Machine-learning estimates, not calculations

Task: estimate the ML-estimated r2SCAN+rVV10 result for Fm-3m Ag(100) on R-3m KErTe2(10-11) (remark: this method failed a lab check: work of separation).
Answer: work of separation (WoS) 0.61 J/m2